At the ML-r2SCAN+rVV10 level, RbCeS2 in R-3m (remark: without LO-TO splitting) shows a highest phonon wavenumber at q = 0 (without LO–TO splitting) of 251 cm⁻¹.